Learned estimates of DFT results for materials that may not exist (not first-principles results):

We ran ML-r2SCAN on NaMgBe₂(BO₃)₂F (space group Cc, #9) and found that its highest thickness-shear piezoelectric coupling K² is 2 %.
We ran ML-r2SCAN+rVV10 on SnI₂ (space group R-3m, #166) (evaluated at temperature T = 300 K) and found that its tunnelling contribution as a percentage of thermal conductivity is 11.
When SrYGa (space group Cmcm, #63) is calculated with ML-r2SCAN, the Poisson's ratio is 0.22.
When Al₇₈Nb₂₂ metallic glass is calculated with ML-r2SCAN (remark: a learned potential made the glass), the avg. bond length is 2.82 angstrom.
We ran ML-r2SCAN+rVV10 on LiIn₂AsS₂ (space group I-4m2, #119) and found that its phonon zero-point energy EZP is 37 meV atom⁻¹.
We ran ML-r2SCAN on KRbO (space group P4/nmm) and found that its energy separation between the two lowest conduction bands is 1.4 eV.
We ran ML-r2SCAN with spin–orbit coupling on H₂SO₄ (space group C2/c, #15) and found that its linear spin-splitting coefficient for holes is 0.000 eV Å.
We ran ML-r2SCAN on SrBi₂WO₇ (space group P2₁/c, #14) and found that its Debye temperature (ΘD) is 296 K.